Estimated by a model fitted to DFT

crystal  symmetry  system  theory  E_bind (positive means attraction) for (F_{C}-Na_{i}) (q = +2) formed from F_{C} (q = +1) + Na_{i} (q = +1) [eV]
C  Fd-3m  F on C's site next to interstitial Na  ML-predicted hybrid DFT (HSE06)  0.28